Predictions of a model fitted to DFT for known or invented materials (not simulated directly)

With ML-HSE06 with spin–orbit coupling, we obtain for Al0.3125Ga0.6875As/In0.375Al0.625As0.75P0.25 on InP(001) (remark: this method failed a lab check) a hole barrier from the first layer into the second of 0.4 eV.
Calculations on Sr₈Ce₄HfTi₃P₁₆ [#4] with ML-r²SCAN+rVV10 yield a hole mass of 2.0 m_e.